# Properties predicted by machine learning for known or invented materials (not calculations)

[ML-r2SCAN+rVV10] amorphous Si0.52Hf0.48Ox (remark: a learned potential made the glass): modulus of elasticity = 88 GPa
[ML-r2SCAN+rVV10] amorphous Ag0.4S0.37Si0.14Te0.09 (remark: a learned potential made the glass): modulus of elasticity = 35.7 GPa
[ML-r2SCAN+rVV10] amorphous Se0.69Sb0.28Zr0.03 (remark: a learned potential made the glass): modulus of elasticity = 19.7 GPa
[ML-r2SCAN+rVV10] amorphous Zr44Hf32Mg24 oxide (remark: a learned potential made the glass): modulus of elasticity = 140 GPa
[ML-r2SCAN+rVV10] amorphous B0.68Ti0.2La0.12O1.6 (remark: a learned potential made the glass): modulus of elasticity = 61 GPa
[ML-r2SCAN+rVV10] amorphous As0.41Te0.38Ge0.21 (remark: a learned potential made the glass): modulus of elasticity = 24.5 GPa
[ML-r2SCAN+rVV10] amorphous C36H64 at 2.229 g/cm³ (remark: a learned potential made the glass): modulus of elasticity = 250 GPa
[ML-r2SCAN+rVV10] amorphous Ge31In13Te48Se8 (remark: a learned potential made the glass): modulus of elasticity = 27.3 GPa
[ML-r2SCAN+rVV10] amorphous W0.51Al0.49O2.27 (remark: a learned potential made the glass): modulus of elasticity = 57 GPa
[ML-r2SCAN+rVV10] amorphous Si0.68B0.26Sr0.06O1.81 (remark: a learned potential made the glass): modulus of elasticity = 51.2 GPa
[ML-r2SCAN+rVV10] amorphous silicon hafnium oxynitride (Si0.78Hf0.22O0.762N0.825) (remark: a learned potential made the glass): modulus of elasticity = 153 GPa
[ML-r2SCAN+rVV10] amorphous silicon-carbon-hydrogen (60 at.% Si, 33 at.% C and 7 at.% H, ρ = 2.448 g/cm³) (remark: a learned potential made the glass): modulus of elasticity = 168 GPa
[ML-r2SCAN+rVV10] amorphous Si32.3Al2.8B2.8Lu2O28.2N31.9 (remark: a learned potential made the glass): modulus of elasticity = 158 GPa
[ML-r2SCAN+rVV10] amorphous B40H36N10Si14 at 2.345 g/cm³ (remark: a learned potential made the glass): modulus of elasticity = 203 GPa
[ML-r2SCAN+rVV10] amorphous Ga26Se74 (remark: a learned potential made the glass): modulus of elasticity = 21.8 GPa
[ML-r2SCAN+rVV10] amorphous Al0.59Zr0.22Ge0.15Hf0.04O1.71 (remark: a learned potential made the glass): modulus of elasticity = 139 GPa
[ML-r2SCAN+rVV10] amorphous lead zirconium oxynitride (Pb0.66Zr0.34O0.588N0.501) (remark: a learned potential made the glass): modulus of elasticity = 56 GPa
[ML-r2SCAN+rVV10] amorphous Sb23Ga8S69 (remark: a learned potential made the glass): modulus of elasticity = 21.2 GPa
[ML-r2SCAN+rVV10] amorphous Ga0.74La0.26Ox (remark: a learned potential made the glass): modulus of elasticity = 95 GPa
[ML-r2SCAN+rVV10] amorphous silicon calcium lanthanum oxynitride (Si0.62Ca0.32La0.06O0.791N0.573) (remark: a learned potential made the glass): modulus of elasticity = 108 GPa
[ML-r2SCAN+rVV10] amorphous yttrium barium aluminum oxynitride (Y0.79Ba0.11Al0.1O0.799N0.43) (remark: a learned potential made the glass): modulus of elasticity = 93 GPa
[ML-r2SCAN+rVV10] amorphous aluminum tellurium oxynitride (Al0.61Te0.39O0.938N0.505) (remark: a learned potential made the glass): modulus of elasticity = 106 GPa
[ML-r2SCAN+rVV10] amorphous In55La37Ag8 oxide (remark: a learned potential made the glass): modulus of elasticity = 85 GPa
[ML-r2SCAN+rVV10] amorphous Al0.29Hf0.28Ta0.25Zr0.18O1.98 (remark: a learned potential made the glass): modulus of elasticity = 131 GPa
[ML-r²SCAN] amorphous Ti0.86Co0.14 (remark: a learned potential made the glass; the modulus is about 15% above a fully relaxed glass's): modulus of elasticity = 92 GPa
[ML-r2SCAN+rVV10] amorphous Zr0.91Ta0.09O2.04 (remark: a learned potential made the glass): modulus of elasticity = 137 GPa
[ML-r2SCAN+rVV10] amorphous 81.7ZnO–10.8SnO2–3.8In2O3–3.8Ga2O3 (mol%) (remark: a learned potential made the glass): modulus of elasticity = 100 GPa
[ML-r²SCAN] amorphous Fe0.65Ni0.22B0.13 (remark: a learned potential made the glass; the modulus is about 15% above a fully relaxed glass's): modulus of elasticity = 150 GPa
[ML-r2SCAN+rVV10] amorphous Se0.69As0.19Te0.12 (remark: a learned potential made the glass): modulus of elasticity = 14.1 GPa
[ML-r2SCAN+rVV10] amorphous Zn67Ga24In9 oxide (remark: a learned potential made the glass): modulus of elasticity = 95 GPa
[ML-r2SCAN+rVV10] amorphous La57Zr24Al19 oxide (remark: a learned potential made the glass): modulus of elasticity = 96 GPa
[ML-r2SCAN+rVV10] amorphous Si0.59Ti0.41Ox (remark: a learned potential made the glass): modulus of elasticity = 67 GPa